Approximate values: calculated results with some random noise added.

With approximate DFT-r2SCAN, the E_rel (lowest found at r = 3.75 Å, q = +2, zero at the nearest pair) for the vacancy-titanium pair (V_O–Ti_Zr) in monoclinic ZrO2 (P21/c, monoclinic) is about 0.59 eV.
We consider O on S's site next to a vacancy of W in 2H-WS2 (P63/mmc), for which the approximate DFT-r2SCAN E_rel (lowest found at r = 3.96 Å, q = 0, zero at the nearest pair) is 0.52 eV.
We consider the bismuth-bismuth pair (Bi_Ge–Bi_Ge) in diamond-cubic Ge (Fd-3m, cubic), for which the approximate DFT-r2SCAN E_rel (lowest found at r = 4.71 Å, q = +2, zero at the nearest pair) is -0.2 eV.
Approximate DFT-r2SCAN puts the E_rel (lowest found at r = 3.9 Å, q = 0, zero at the nearest pair) for the oxygen-aluminum pair (O_N–Al_Si) in sinoite (Si2N2O) at about 1.3 eV.
The table lists the approximate DFT-r2SCAN E_rel (lowest found at r = 4.41 Å, q = -2, zero at the nearest pair) for the gallium-aluminum pair (Ga_Ge–Al_Ge) in rutile GeO2 (P42/mnm, tetragonal) as -0.11 eV.
Our approximate DFT-r2SCAN estimate of the E_rel (lowest found at r = 4.01 Å, q = -1, zero at the nearest pair) for the tin-gallium pair (Sn_Ge–Ga_Ge) in α-Ge is -0.26 eV.
Approximate DFT-r2SCAN puts the E_rel (lowest found at r = 4.57 Å, q = 0, zero at the nearest pair) for the nitrogen-aluminum pair (N_O–Al_Zn) in zincite (ZnO) at 0.19 eV.
